Properties predicted by machine learning for materials that may not exist (not simulated directly):

We ran ML-HSE06 + spin-orbit coupling on Al0.5Ga0.5P/Si0.5625Ge0.4375 on In0.3125Ga0.6875P(001) (remark: this method failed a lab check) and found that its hole barrier from Al0.5Ga0.5P into Si0.5625Ge0.4375 is -0.78 eV.

We ran ML-HSE06 + spin-orbit coupling on the In0.3125Ga0.6875As0.4375P0.5625/GaSb0.375As0.625 heterojunction grown on GaAs(001) (remark: this method failed a lab check) and found that its hole barrier from In0.3125Ga0.6875As0.4375P0.5625 into GaAs0.625Sb0.375 is -0.75 eV.

When the Ge0.59375Si0.40625/Ge0.53125Si0.46875 heterojunction grown on Si0.65625Ge0.34375(001) is calculated with ML-HSE06 + spin-orbit coupling (remark: this method failed a lab check), the hole barrier from Si0.40625Ge0.59375 into Si0.46875Ge0.53125 is 0.08 eV.

We ran ML-HSE06 + spin-orbit coupling on the Ga0.875In0.125Sb/Cd0.6875Zn0.3125Se heterojunction grown on GaSb(001) (remark: this method failed a lab check) and found that its hole barrier from In0.125Ga0.875Sb into Zn0.3125Cd0.6875Se is 1.39 eV.

When the Si0.625Ge0.25Sn0.125/Ge0.8125Si0.1875 heterojunction grown on Si0.75Ge0.25(001) is calculated with ML-HSE06 + spin-orbit coupling (remark: this method failed a lab check), the hole barrier from Si0.625Ge0.25Sn0.125 into Si0.1875Ge0.8125 is -0.16 eV.

When In0.3125Ga0.6875As0.5625Sb0.4375/Zn0.25Mg0.75Se0.0625Te0.9375 on InP(001) is calculated with ML-HSE06 + spin-orbit coupling (remark: this method failed a lab check), the hole barrier from In0.3125Ga0.6875As0.5625Sb0.4375 into Zn0.25Mg0.75Se0.0625Te0.9375 is 0.87 eV.

We ran ML-HSE06 + spin-orbit coupling on the CdTe0.0625S0.9375/GaAs heterojunction grown on InP(001) (remark: this method failed a lab check) and found that its hole barrier from CdS0.9375Te0.0625 into GaAs is -1.20 eV.

When AlSb/Zn0.4375Mg0.5625Se on AlSb(001) is calculated with ML-HSE06 + spin-orbit coupling (remark: this method failed a lab check), the hole barrier from AlSb into Zn0.4375Mg0.5625Se is 1.46 eV.